Estimated by a model fitted to DFT

1. 4H-SiC, O occupying one C site in the first coordination shell of the Y_Si substitutional defect: ML-HSE06 charge-conserving binding energy for O_C(0) + Y_Si(-1) → O_C–Y_Si(-1) 1.96 eV